Estimates for ideal, clean interfaces

Q: What does ML-predicted r2SCAN+rVV10 give for Zr (0001) covered by YPd3 (111)?
A: The ideal work of separation is 3.6 J/m^2.

Task: estimate the ML-predicted r2SCAN+rVV10 result for Sr3Sn2O7 (100) covered by TaSi2 (0001) (remark: this method failed a lab check: work of separation).
Answer: ideal work of separation 1.6 J/m^2

Task: estimate the ML-predicted r2SCAN+rVV10 result for Fm-3m Ag(100) on P-3m1 Ag2F(10-10).
Answer: ideal work of separation 1.7 J/m^2

Q: What does ML-predicted r2SCAN+rVV10 give for ErMg (111) covered by β-Co (110)?
A: The ideal work of separation is 3.3 J/m^2.

Q: What does ML-predicted r2SCAN+rVV10 give for SrCN2 (01-12) covered by PtSn2 (111) (remark: this method failed a lab check: work of separation)?
A: The ideal work of separation is 0.5 J/m^2.

Q: What does ML-predicted r2SCAN+rVV10 give for KCl (100) covered by Rb2TeCl6 (100)?
A: The ideal work of separation is 0.2 J/m^2.

Q: What does ML-predicted r2SCAN+rVV10 give for CdO (100) covered by FePt (101) (remark: this method failed a lab check: work of separation)?
A: The ideal work of separation is 1.3 J/m^2.

Q: What does ML-predicted r2SCAN+rVV10 give for Ir2Si (010) covered by Nb5Te4 (100)?
A: The ideal work of separation is 1.3 J/m^2.